NaTa0.25Nb0.75O3/KNbO3 interface, coherently strained to (001)-oriented LaScO3 by an ML model of a dielectric-dependent hybrid+SOC (remark: this method failed a lab check) → electron barrier from the first layer into the second -0.30 eV
Ba0.5Pb0.5TiO3/Ba0.5Sr0.5Ti0.25Ge0.75O3 interface, coherently strained to (001)-oriented SrTiO3 by an ML model of a dielectric-dependent hybrid+SOC (remark: this method failed a lab check) → electron barrier from the first layer into the second 0.33 eV
SrTiO3/Na0.5Ag0.5SbO3 interface, coherently strained to (001)-oriented SrTiO3 by an ML model of a dielectric-dependent hybrid+SOC (remark: this method failed a lab check) → electron barrier from the first layer into the second -1.66 eV
β-Ga2O3/β-(Al0.625Ga0.375)2O3 interface, coherently strained to (001)-oriented β-Al1.25In0.5Ga0.25O3 by an ML model of a dielectric-dependent hybrid+SOC (remark: this method failed a lab check) → electron barrier from the first layer into the second 1.08 eV
β-Al1.5In0.25Ga0.25O3/β-Al0.75In0.25GaO3 interface, coherently strained to (010)-oriented β-In0.25Ga1.75O3 by an ML model of a dielectric-dependent hybrid+SOC (remark: this method failed a lab check) → electron barrier from the first layer into the second -0.43 eV
BiYO3/KTaO3 on LaScO3(001) by an ML model of a dielectric-dependent hybrid+SOC (remark: this method failed a lab check) → electron barrier from the first layer into the second -0.90 eV
β-Al0.5In0.25Ga1.25O3/β-(Al0.75Ga0.25)2O3 interface, coherently strained to (001)-oriented β-Ga2O3 by an ML model of a dielectric-dependent hybrid+SOC (remark: this method failed a lab check) → electron barrier from the first layer into the second 1.07 eV
Sr0.5Pb0.5Zr0.25Sn0.75O3/KTaO3 interface, coherently strained to (001)-oriented Ba0.5Pb0.5Hf0.25Sn0.75O3 by an ML model of a dielectric-dependent hybrid+SOC (remark: this method failed a lab check) → electron barrier from the first layer into the second -1.20 eV
La0.5Bi0.5LuO3/SrZrO3 interface, coherently strained to (001)-oriented SrHf0.25Sn0.75O3 by an ML model of a dielectric-dependent hybrid+SOC (remark: this method failed a lab check) → electron barrier from the first layer into the second 0.66 eV
CaTiO3/CaTiO3 on Ba0.5Sr0.5TiO3(001) by an ML model of a dielectric-dependent hybrid+SOC (remark: this method failed a lab check) → electron barrier from the first layer into the second -0.02 eV
β-Al0.25In0.25Ga1.5O3/β-(Al0.75In0.25)2O3 interface, coherently strained to (001)-oriented β-Al0.5Ga1.5O3 by an ML model of a dielectric-dependent hybrid+SOC (remark: this method failed a lab check) → electron barrier from the first layer into the second 0.78 eV
Ba0.5Sr0.5TiO3/KTaO3 interface, coherently strained to (001)-oriented BaHf0.25Ti0.75O3 by an ML model of a dielectric-dependent hybrid+SOC (remark: this method failed a lab check) → electron barrier from the first layer into the second 0.15 eV
Sr0.5Pb0.5ZrO3/SrTiO3 interface, coherently strained to (001)-oriented Sr0.5Pb0.5SnO3 by an ML model of a dielectric-dependent hybrid+SOC (remark: this method failed a lab check) → electron barrier from the first layer into the second -1.44 eV
Ca0.5Pb0.5HfO3/LaYO3 interface, coherently strained to (001)-oriented SrZr0.25Ti0.75O3 by an ML model of a dielectric-dependent hybrid+SOC (remark: this method failed a lab check) → electron barrier from the first layer into the second 1.57 eV
LaGaO3/AgSbO3 interface, coherently strained to (001)-oriented LaAlO3 by an ML model of a dielectric-dependent hybrid+SOC (remark: this method failed a lab check) → electron barrier from the first layer into the second -3.80 eV
K0.5Ag0.5NbO3/BaTiO3 on NdGaO3(001) by an ML model of a dielectric-dependent hybrid+SOC (remark: this method failed a lab check) → electron barrier from the first layer into the second 0.49 eV